These calculated values have been blurred a little, so none is exact.

Approximate HSE predicts the E_bind for neutral pair from neutral constituents (isolated defects minus complex) for a substitutional Sb atom paired with a substitutional In atom (SbSi–InSi) in Si to be 1.64 eV.
With exchange and correlation described by approximate HSE, the E_bind for neutral pair from neutral constituents (isolated defects minus complex) for Sr replacing Hf paired with C replacing O (SrHf–CO) in ferroelectric orthorhombic HfO2 is about 5.01 eV.
If you need the E_bind for neutral pair from neutral constituents (isolated defects minus complex) for F on O's site next to Sc on Ti's site in tetragonal SrTiO3 (I4/mcm) (remark: sensitive to the host's soft mode; the perfect host can distort, which the reference lacks), approximate HSE gives 3.29 eV.
The approximate HSE prediction for the E_bind for neutral pair from neutral constituents (isolated defects minus complex) of Sn on In's site next to Zr on In's site in bixbyite In2O3 (Ia-3) is about -0.7 eV.
Using approximate HSE, we find that the E_bind for neutral pair from neutral constituents (isolated defects minus complex) for the O interstitial paired with the H interstitial (O_i–H_i) in Si is about 0.37 eV.
For Ca on Al's site next to F on O's site in alpha-Al2O3 (R-3c), the approximate HSE E_bind for neutral pair from neutral constituents (isolated defects minus complex) is 7.79 eV.
The approximate HSE functional places the E_bind for neutral pair from neutral constituents (isolated defects minus complex) for Mn replacing Ga paired with As replacing N (MnGa–AsN) in GaN at about 1.05 eV.
Note that the approximate HSE E_bind for neutral pair from neutral constituents (isolated defects minus complex) for Zr on Hf's site next to Zr on Hf's site in HfO2 (Pca21) is -0.05 eV.
Based on approximate HSE, the E_bind for neutral pair from neutral constituents (isolated defects minus complex) for Sc replacing Ga paired with Li replacing Ga (ScGa–LiGa) in GaN is estimated at about 0.21 eV.
Within the approximate HSE approximation, the E_bind for neutral pair from neutral constituents (isolated defects minus complex) for Re replacing W paired with P replacing Se (ReW–PSe) in 2H-WSe2 (P63/mmc) (remark: the donor level of Re_W is probably too deep) takes the value about 1.9 eV.
For the E_bind for neutral pair from neutral constituents (isolated defects minus complex) for the H interstitial paired with Cl replacing S (H_i–Cl_S) in tungstenite (WS2) (P63/mmc), the approximate HSE value is about 0.81 eV.
This section concerns N replacing As paired with an As-on-Ga antisite (NAs–AsGa) in GaAs, whose E_bind for neutral pair from neutral constituents (isolated defects minus complex) in approximate HSE is 0.60 eV.
Using approximate HSE, we find that the E_bind for neutral pair from neutral constituents (isolated defects minus complex) for Zr replacing In paired with Zr replacing In (ZrIn–ZrIn) in bixbyite In2O3 is about -0.48 eV.
Checked the approximate HSE E_bind for neutral pair from neutral constituents (isolated defects minus complex) for Si replacing Hf paired with Ba replacing Hf (SiHf–BaHf) in baddeleyite-type HfO2 (remark: the host may rearrange around Ba_Hf–Si_Hf(0); the host may rearrange around Ba_Hf(0)) and got about 2.87 eV.
With approximate HSE, the E_bind for neutral pair from neutral constituents (isolated defects minus complex) for Zn replacing Ga paired with Al replacing Ga (ZnGa–AlGa) in β-Ga2O3 (C2/m) is 0.22 eV.
Result for Mg replacing Hf paired with Al replacing Hf (MgHf–AlHf) in baddeleyite-type HfO2 (remark: the host may rearrange around Al_Hf–Mg_Hf(0)), approximate HSE level, E_bind for neutral pair from neutral constituents (isolated defects minus complex): 1.2 eV.
Note on N replacing O paired with Hf replacing Al (NO–HfAl) in rhombohedral perovskite LaAlO3: E_bind for neutral pair from neutral constituents (isolated defects minus complex) with approximate HSE is 3.53 eV.
In approximate HSE, the E_bind for neutral pair from neutral constituents (isolated defects minus complex) associated with Cu replacing Ga paired with B replacing Ga (CuGa–BGa) in GaAs is about -0.15 eV.
